Machine-learning estimates, not calculations

ML-HSE predicts that a N dopant on an O site adjacent to a Te dopant on an O site in monoclinic hafnia (remark: shallow levels aren't counted) has a (7+/5+) charge transition level above the VBM of 0.81 eV.